Surrogate-model predictions

When Fm-3m Ca(110) on Aem2 Bi2TeO5(100) is calculated with ML-r2SCAN+rVV10 (remark: this method failed a lab check: work of separation), the ideal work of separation (W_sep) is 1.1 J m-2.
When Im-3m Mo(110) on P-1 Ca2V2O7(001) is calculated with ML-r2SCAN+rVV10 (remark: this method failed a lab check: work of separation), the ideal work of separation (W_sep) is 1.9 J m-2.
When the cubic Cu(111)/cubic CoO(100) interface is calculated with ML-r2SCAN+rVV10 (remark: this method failed a lab check: work of separation), the ideal work of separation (W_sep) is 1.3 J m-2.
When the cubic K(111)/cubic AlP(111)A interface is calculated with ML-r2SCAN+rVV10 (remark: this method failed a lab check: work of separation), the ideal work of separation (W_sep) is 0.8 J m-2.
When the orthorhombic PdSi(011)/rhombohedral NiS(11-20) interface is calculated with ML-r2SCAN+rVV10, the ideal work of separation (W_sep) is 1.8 J m-2.
When the cubic ScSe(100)/cubic Ca2Ta2O7(100) interface is calculated with ML-r2SCAN+rVV10 (remark: this method failed a lab check: work of separation), the ideal work of separation (W_sep) is 0.7 J m-2.
We ran ML-r2SCAN+rVV10 on the tetragonal TiAl(001)/cubic ZrC(100) interface and found that its ideal work of separation (W_sep) is 3.4 J m-2.
We ran ML-r2SCAN+rVV10 on the monoclinic ZrTe3(001)/hexagonal Pt2Si3(10-10) interface and found that its ideal work of separation (W_sep) is 0.6 J m-2.